Estimated by a model fitted to DFT

ML-predicted hybrid DFT (HSE06) run on anatase TiO2, diffusion of oxygen-site bromine via oxygen vacancies, +3 charge state finished: migration barrier = 2.07 eV
ML-predicted hybrid DFT (HSE06) run on GaN, Al_Ga-O_i pair (remark: shallow levels aren't counted) finished: (0/2-) thermodynamic transition level above the valence band edge = 2.63 eV
surrogate hybrid DFT (HSE06) run on AlN, Sn_Al-Ta_Al pair finished: pair binding energy (n-type limit, EF = Ec, energy cost of separating the pair) = 0.93 eV
ML-hybrid DFT (HSE06) run on alpha-Al2O3 [R-3c], C_Al-P_O pair finished: pair binding energy (n-type limit, EF = Ec, energy cost of separating the pair) = 1.13 eV
ML-estimated DFT (r2SCAN) run on rhombohedral YOF, diffusion of yttrium-site iron via yttrium vacancies, -2 charge state finished: migration barrier = 3.03 eV
ML-DFT (r2SCAN) run on Au, diffusion of gold-site tantalum via gold vacancies finished: migration barrier = 1.19 eV
ML-predicted hybrid DFT (HSE06) run on AlAs, zirconium hopping between interstitial positions, +4 charge state finished: migration barrier = 2.13 eV
ML-estimated hybrid DFT (HSE06) run on hexagonal La2O3 [P-3m1], C_La-C_La pair (remark: shallow levels aren't counted) finished: (4-/6-) thermodynamic transition level above the valence band edge = 4.58 eV